# Neural-network predictions (not calculations)

Calculations on TiPd2Bi2 in P21/m with ML-r²SCAN yield a bulk resistivity at room temperature of 66 μΩ cm.
Calculations on Co2ZnSi in P4/mmm with ML-r²SCAN yield a bulk resistivity at room temperature of 6.7 μΩ cm.
With ML-r²SCAN, we obtain for cubic Ge4La3Y in Fm-3m, No. 225 a bulk resistivity at room temperature of 115 μΩ cm.
With ML-r²SCAN, we obtain for Ti8AlN4 in I4/m a bulk resistivity at room temperature of 56 μΩ cm.
Calculations on trigonal As2BaRh in P3, No. 143 with ML-PBEsol + SOC yield a bulk resistivity at room temperature of 115 μΩ cm.
Calculations on Cr6Si3Mo2Au in Pm with ML-r²SCAN yield a bulk resistivity at room temperature of 86 μΩ cm.
With ML-PBEsol, we obtain for tetragonal CoFe8 in I4/mmm, No. 139 a bulk resistivity at room temperature of 7.9 μΩ cm.
Calculations on tetragonal Ga16Sr7 in I-42m, No. 121 with ML-r²SCAN yield a bulk resistivity at room temperature of 85 μΩ cm.